Calculated results with some random noise added

Compound & Space group & Case & Theory & Remark & Result \\
\hline
α-quartz SiO2 & P3221 & As on Si's site next to a vacancy of O & approximate DFT-HSE06 & - & E$_{b}$ (> 0 is attractive) for neutral defects 1.92 eV \\
baddeleyite-type hafnium(IV) oxide & - & complex formed by Hf-site In and an interstitial F atom & approximate DFT-HSE06 & In_Hf–F_i can rearrange into a lower defect; F_i can rearrange into a lower defect & E$_{b}$ (> 0 is attractive) for Fermi level at the conduction band minimum 0.05 eV \\
monoclinic gallium sesquioxide & - & complex formed by Ga-site Zr and a Ga vacancy & approximate DFT-HSE06 & Zr_Ga–v_Ga(+2) can rearrange into a lower defect; the host may rearrange around Zr_Ga–v_Ga(+2); Zr_Ga–v_Ga can rearrange into a lower defect; v_Ga(+1) can rearrange into a lower defect; the host may rearrange around v_Ga(+1); v_Ga can rearrange into a lower defect & E$_{b}$ (> 0 is attractive) for (Zr$_{\mathrm{Ga}}$–V$_{\mathrm{Ga}}$)$^{••}$ from Zr$_{\mathrm{Ga}}^{•}$ + V$_{\mathrm{Ga}}^{•}$ -0.25 eV \\
GaN (gallium mononitride) & - & complex formed by Ga-site In and a Ga vacancy & approximate DFT-HSE06 & In_Ga–v_Ga can rearrange into a lower defect & E$_{b}$ (> 0 is attractive) for (In$_{\mathrm{Ga}}$–V$_{\mathrm{Ga}}$)′′′ from In$_{\mathrm{Ga}}^{×}$ + V$_{\mathrm{Ga}}$′′′ 0.15 eV \\